Estimates for ideal, clean interfaces

| Compound | Method | Remark | Interfacial work of separation [J/m2] |
|---|---|---|---|
| film of SrCl2(111) [Fm-3m] on Te(10-10) [P3121] | estimated r2SCAN+rVV10 | - | 0.2 |
| film of Tc(0001) [P63/mmc] on TiW(111) [Fd-3m] [bcc (111)] | estimated r2SCAN+rVV10 | - | 4.64 |
| film of MnGa(001) [P4/mmm] on TiH2(101) [I4/mmm] | estimated r2SCAN+rVV10 | - | 2.93 |
| film of Cs2GeF6(110) [Fm-3m] on LiI(110) [Fm-3m] | estimated r2SCAN+rVV10 | - | 0.32 |
| Y(0001) deposited on K-terminated cubic perovskite-type KMgF3(001) | estimated r2SCAN+rVV10 | this method failed a lab check: a work of adhesion's change between two substrates | 0.47 |
| film of W(110) [Im-3m] on KAgO(110) [I4/mmm] | estimated r2SCAN+rVV10 | this method failed a lab check: work of separation | 1.27 |
| film of TiSb2(101) [I4/mcm] on LaCu2(10-11) [P6/mmm] | estimated r2SCAN+rVV10 | - | 2 |
| film of FePt(101) [P4/mmm] on NiSi(011) [Pnma] | estimated r2SCAN+rVV10 | - | 3.13 |
| film of Ti2GaC(0001) [P63/mmc] on SrP(10-10) [P-62m] | estimated r2SCAN+rVV10 | this method failed a lab check: work of separation | 2.57 |
| film of Ge(111) [Fd-3m] on NaH(100) [Fm-3m] | estimated r2SCAN+rVV10 | - | 0.74 |
| Cmcm VB(111) on Fm-3m PrH2(110) | estimated r2SCAN+rVV10 | - | 2.11 |
| Fm-3m TbAs(100) on Fm-3m YSe(100) | estimated r2SCAN+rVV10 | - | 1.46 |
| I4/mmm Y2BiO2(101) on Cc Ga2S3(010) | estimated r2SCAN+rVV10 | this method failed a lab check: work of separation | 1.22 |
| film of ZrC(100) [Fm-3m] on TeO2(101) [P41212] | estimated r2SCAN+rVV10 | this method failed a lab check: work of separation | 1.45 |
| film of Ru(10-11) [P63/mmc] on Hf2Ge(112) [I4/mcm] | estimated r2SCAN+rVV10 | - | 4.58 |
| Fm-3m Co2FeGa(100) on Pnma ZrPtGe(100) | estimated r2SCAN+rVV10 | - | 4.24 |